Estimates, from a fitted model

# ML-estimated band gap [electron volts]; ML-estimated Debye temperature Θ_D [K]; ML-estimated shear modulus μ [GPa]; ML-estimated formation enthalpy [eV/atom]
Cd6Ge3P8: 1.29, 290, 31.4, -0.18
CoPb$_2$I$_2$O$_2$: 2.25, 140, 12.7, -1.0
Ce$_3$CsGdS$_6$Se$_2$: 1.63, 220, 23.7, -2.1
K$_2$SiCl$_6$: 5.40, 200, 7.1, -1.8
AlInSb$_2$: 1.09, 240, 26.2, -0.21
Ag2CdSnSe4: 1.05, 170, 13.1, -0.38
SnSbTe$_3$: 0.40, 160, 16.0, -0.19
Sn$_{0.25}$InSe$_{0.75}$: 0.59, 190, 21.2, -0.44
In$_2$NiO$_4$ (Fd$\bar{3}$m): 2.61, 400, 56, -1.7
Cs$_4$Mg$_3$H$_{9.85}$F$_{0.15}$: 4.48, 240, 12.5, -0.40
Zn0.02Mn0.98As2S4: 1.86, 210, 13.1, -0.43
YVO$_3$S: 2.17, 410, 41.2, -2.8
Co0.2Se0.8: 0.95, 280, 36.6, -0.27
CuSbPbS1.8Se1.2: 1.04, 200, 18.6, -0.37
Sr3CoBrO4: 2.29, 290, 33.4, -2.6
Bi$_{1.26}$Ho$_{0.74}$Se$_3$: 0.56, 190, 20.9, -0.9
K0.13Na0.87NbO3 (R3c): 3.48, 470, 49.5, -2.7
Li$_2$PtSe$_2$: 1.27, 210, 16.5, -0.9
Ga$_{0.06}$Al$_{0.94}$CoO$_3$: 2.45, 740, 136, -2.3
Tl$_4$Si$_3$Sn$_2$Te$_2$S$_8$: 1.77, 160, 11.7, -0.53
NaInSe$_{0.46}$S$_{1.54}$: 2.88, 270, 24.4, -1.0
Mg2Ge2H3SN4Cl: 3.85, 380, 25.6, -0.69
Sn$_6$H$_2$O$_{13}$: 3.70, 470, 75, -1.8
RbNb3Te1.92S0.08O12: 3.46, 330, 36.3, -2.2